Approximate values: calculated results with some random noise added.

Note that the approximate PBE0 (0/+1) charge transition level above the VBM for the Ge-F pair (Ge$_{Si}$–F$_{O}$) in α-quartz SiO$_2$ is about 4.09 eV.
The approximate r2SCAN functional places the lowest energy found at a separation of 4.24 Å relative to the nearest-neighbor pair (charge state 0) for N on O's site next to Nb on Hf's site in monoclinic HfO2 (P21/c) at 0.16 eV.
Result for the vacancy-Ti pair (V$_{Hf}$–Ti$_{Hf}$) in orthorhombic Hf1 O2 (Pca2$_1$) (remark: Ti_Hf–v_Hf can rearrange into a lower defect; v_Hf can rearrange into a lower defect), approximate HSE06 level, binding energy of the complex (positive if bound) for Ti$_{Hf}^{×}$ + V$_{Hf}$′′ -> (Ti$_{Hf}$-V$_{Hf}$)′′: about 0.38 eV.
Approximate r2SCAN energy change on moving the impurity from the main interface site to a substitutional site in the third atomic layer of Si for Bi substituting for Ge or Si at the Ge/Si(110) heterointerface (1.59×10¹⁴ per cm²): about 0.0 eV.
For the three-dimensional migration energy of N migration by the vacancy mechanism in ZnSe (F-43m, zinc-blende, on Se's site, paired with a vacancy of Se, charge +1), approximate r2SCAN yields 2.57 eV.
Q: What is the approximate HSE06 interfacial segregation energy relative to bulk GaAs for Sc in place of Al or Ga at the interface of AlAs on GaAs(001) (1.56×10¹⁴ per cm²)? A: -0.11 eV.
Result for an IrNb/a-HfO$_2$ stack (remark: a learned potential made the glass), approximate r2SCAN level, work of separation W$_{sep}$ without relaxation: 3.3 J m-2.
With the approximate r2SCAN functional, the (0/+4) charge transition level above the VBM for the P-Cd pair (P$_{N}$–Cd$_{Ga}$) in α-GaN (remark: Cd_Ga–P_N(+4) can rearrange into a lower defect; Cd_Ga–P_N(+4) may not be converged; Cd_Ga–P_N can rearrange into a lower defect) works out to 0.07 eV.
The value we adopt for the approximate r2SCAN interfacial segregation energy relative to bulk GaAs of In in place of Al or Ga at the interface of AlAs on GaAs(001) (0.78×10¹⁴ per cm²) is about -0.03 eV.
Turning to La3Ir on amorphous SiO2 (remark: a learned potential made the glass), the approximate r2SCAN work of separation W$_{sep}$ without relaxation amounts to about 2.6 J m-2.
